Surrogate-model predictions for materials that may not exist (not first-principles results):

ML-r2SCAN+rVV10 with HSE06 band edges gives the aluminum vacancy in Al<sub>4</sub>S<sub>7</sub>Sn (space group Pc, no. 7) (growth conditions giving the lowest defect formation energy) (remark: further charges may be stable) a ΔE<sub>f</sub>(q = -1) with the Fermi energy at the VBM of 3.8 eV. ML-r2SCAN gives Ca5AuMg4 (space group P4/mmm) a Fermi-surface rms average of v<sub>F</sub> of 6.3 ×10⁵ m/s. ML-r2SCAN gives LaW4Mo5 (space group P4/mmm) a calculated density of 13 g cm⁻³. ML-r2SCAN predicts that Fe26P18Ir9Rh3 (space group P2/c) has a negative ratio of transverse to axial strain of 0.31. ML-r2SCAN + spin-orbit coupling gives Na3AgTi2Se6 (space group C2/m) an α (VB spin splitting) of 0.000 eV Å. ML-r2SCAN+rVV10 predicts that As<sub>2</sub>S<sub>6</sub>Zr (space group C2/m, no. 12) has a cohesive energy per atom of 3.9 eV atom⁻¹. ML-HSE06 + spin-orbit coupling predicts that a Ga<sub>0.375</sub>In<sub>0.625</sub>Sb/In<sub>0.8125</sub>Al<sub>0.1875</sub>As<sub>0.3125</sub>Sb<sub>0.6875</sub> heterostructure, coherently strained to (001)-oriented AlAs has a predicted band gap of In<sub>0.8125</sub>Al<sub>0.1875</sub>As<sub>0.3125</sub>Sb<sub>0.6875</sub> of 0.30 eV. ML-r2SCAN+rVV10 with HSE06 band edges predicts that a cubic La(111)/Ga<sub>4</sub>Se<sub>3</sub>(010) (Pnnm) Schottky contact (remark: this method failed a lab check) has a Schottky barrier Φ<sub>p</sub> of 0.8 eV. ML-r2SCAN gives PtTiZr (space group Cmcm, no. 63) a real part ε<sub>1</sub> of the complex permittivity for 633 nm light of -4. ML-r2SCAN predicts that AgPt<sub>6</sub>Sc (space group P4/mmm, no. 123) has an absorption cross section per unit volume of a small sphere in water from 700 to 1350 nm of 4.4 μm²/μm³. ML-r2SCAN predicts that AlBe<sub>6</sub>N<sub>5</sub> (space group P2<sub>1</sub>, no. 4) has a Fröhlich α (holes) of 1.9. ML-r2SCAN shifted to the HSE06 gap + spin-orbit coupling gives Ag<sub>2</sub>Cl<sub>6</sub>RbSb (space group R3, no. 146) a direct optical absorption coefficient α at λ = 589 nm of 0 per μm.